# Output of a DFT surrogate for real and hypothetical materials (not calculations)

- MgNi2P2 (I4/mmm): ML-DFT-r2SCAN interband ε2 (1.5 eV) 11